Values estimated by a neural network for materials that may not exist (not first-principles results):

Ag₂GaCd₄AlTe₈ (103̄) surface [P2]
functional: ML-DFT-r2SCAN
ionisation energy: 5.4 eV

manganese titanium tungsten oxide (MnTiWO₆) [P3̄1c], (0001) surface
functional: ML-r²SCAN+U
ionisation energy: 5.7 eV